Predictions of a model fitted to DFT for real and hypothetical materials

Calculations on cubic Co4As (Pm-3m) with ML-DFT-PBEsol yield a bulk resistivity at room temperature of 23.8 μΩ·cm.

With an ML model of the study of adsorption in HSE06+D4 (starting from r²SCAN+rVV10's structures), we obtain for the (110) monoclinic CaTa3Mn3Au surface (P2) a HSE06-D4 Ead of O of -2.71 eV.

With ML-DFT-HSE06, we obtain for monoclinic CaZn3Sn2 (C2/m) an estimated energy gap of 0.00 eV.

With ML-r²SCAN+U, we obtain for trigonal EuSnSbO6 (P312) a me* of 10.5 m₀.

With ML-DFT-PBEsol, we obtain for the neutral V(Zn) defect in tetragonal Pd2MnZn (I4/mmm) (zinc chemical potential at its upper limit) a ΔEf of 1.97 eV.

With ML-DFT-HSE06, we obtain for the (01-1) surface of Al23SnB8N32 (P1) (from the bulk band edges) a valence band maximum below the vacuum level of 4.79 eV.

Calculations on RuSiO6 (P-1) with ML-r²SCAN+rVV10 yield a formation energy from the elements of -1.51 eV/atom.

Calculations on Br diffusion via vacancies in hexagonal Eu4OBr6 (P6_3mc) (ion charge: -1, path: the easiest) with ML-r²SCAN+rVV10 on a learned potential's paths yield a migration energy of 0.48 eV.